Estimated by a model fitted to DFT

ML-predicted r²SCAN+rVV10 run on NaTl-type LiGa(110)/orthorhombic Rh2O3(010) interface (remark: this method failed a lab check: work of separation) finished: ideal work of separation = 2.72 J m-2
ML-predicted r²SCAN+rVV10 run on cubic Li2AgSb(110)/cubic PbTe(110) interface finished: ideal work of separation = 0.98 J m-2
ML-predicted r²SCAN+rVV10 run on orthorhombic SrCaSi(001)/orthorhombic AlGaN2(100) [wurtzite (11-20)] interface finished: ideal work of separation = 1.33 J m-2
ML-predicted r²SCAN+rVV10 run on Cmcm InBr(110) on Fm-3m SrF2(110) finished: ideal work of separation = 0.4 J m-2
ML-predicted r²SCAN+rVV10 run on tetragonal PbTiO3(100)/rhombohedral NaScO2(10-14) interface finished: ideal work of separation = 1.2 J m-2
ML-predicted r²SCAN+rVV10 run on β-Mo2N(001)/L12 ThRh3(111) interface finished: ideal work of separation = 3.27 J m-2
ML-predicted r²SCAN+rVV10 run on tetragonal AlInP2(100) [zincblende (110)]/rhombohedral B6P(01-12) interface finished: ideal work of separation = 1.8 J m-2
ML-predicted r²SCAN+rVV10 run on Pm-3m NbRh3(100) on Pm-3m ZrIr3(100) finished: ideal work of separation = 7.51 J m-2
ML-predicted r²SCAN+rVV10 run on In(101) on TiSi(110) (FeB structure) (remark: this method has passed no lab check, and failed one on pairs that react) finished: ideal work of separation = 1.5 J m-2
ML-predicted r²SCAN+rVV10 run on cubic RhSi(110)/palmierite-type Ba3V2O8(01-12) interface (remark: this method failed a lab check: work of separation) finished: ideal work of separation = 1.03 J m-2
ML-predicted r²SCAN+rVV10 run on Sr-terminated orthorhombic perovskite-structured SrHfO3(101) with a Ce(001) overlayer (remark: this method failed a lab check: a work of adhesion's change between two substrates) finished: ideal work of separation = 1.27 J m-2
ML-predicted r²SCAN+rVV10 run on tetragonal ZrO2(100)/cubic TiNiSn(110) interface finished: ideal work of separation = 1.86 J m-2